Q: What does ML-HSE06 with spin–orbit coupling give for the Ge0.25Si0.75–Si heterointerface grown on Si0.90625Sn0.09375(001) (remark: this method failed a lab check)?
A: The electron barrier from the first layer into the second is -0.2 eV.

Task: estimate the ML-r²SCAN, quasi-harmonic to first order result for monoclinic AcGaO5Zr in C2/c.
Answer: mean linear thermal expansion at 300 K by r2SCAN 5 10⁻⁶/K

Q: What does ML-r2SCAN meta-GGA give for CaHg2Te12O29 in R-3?
A: The shear modulus is 30 GPa.

Task: estimate the ML model of the study of adsorption in HSE06 (starting from r²SCAN's structures) result for the (10-14) face of rhombohedral MgN5Ti4 in R-3m.
Answer: adsorption energy of S by HSE06 -0.7 eV

Q: What does ML-r²SCAN+rVV10 give for the (101) face of tetragonal Ac2O3 (actinium oxide) in P-42_1c?
A: The ionization potential is 4.6 eV.

Q: What does ML-r2SCAN meta-GGA give for V2H on GaAs(001)?
A: The interface energy is 0.8 J/m².

Q: What does ML-r²SCAN0 give for tetragonal Ca3GeO9Si2 in P4_122?
A: The formation energy is -3.0 eV/atom.

Q: What does ML-HSE06 with spin–orbit coupling give for the GaSb0.8125As0.1875–InSb0.25As0.75 heterointerface grown on In0.962Ga0.038P(001) (remark: this method failed a lab check)?
A: The hole barrier from the first layer into the second is 0.2 eV.